Estimates from a network trained on simulations (not calculations):

crystal; theory; remark; reversible work per unit area to separate the interface into two free surfaces [J/m^2]
V(110) on a TiSi(110) (FeB structure) substrate; ML-r2SCAN+rVV10; this method failed a lab check; 3.99
Ag(111) on MoSi-ended Mo5Si3(110) (W5Si3 structure); ML-r2SCAN+rVV10; this method failed a lab check; 2.56
Ta(110) on Mo2N(101) (anti-anatase structure); ML-r2SCAN+rVV10; this method failed a lab check; 4.91
Ta(110) on a TiN(001) (rock salt structure) substrate; ML-r2SCAN+rVV10; this method failed a lab check; 2.97
Zn(0001) on a HfO2(100) (polar orthorhombic hafnia structure) substrate; ML-r2SCAN+rVV10; this method failed a lab check; 0.53
Al(111) on a WC-terminated W2C(110) (ζ-Fe2N structure) substrate; ML-r2SCAN+rVV10; this method failed a lab check; 3.53
Ni(111) on a B-terminated NbB2(0001) (aluminium diboride structure) substrate; ML-r2SCAN+rVV10; this method failed a lab check; 4.50
RuAl(110) on a Si-terminated CoSi(111) (FeSi structure) substrate; ML-r2SCAN+rVV10; this method failed a lab check; 3.85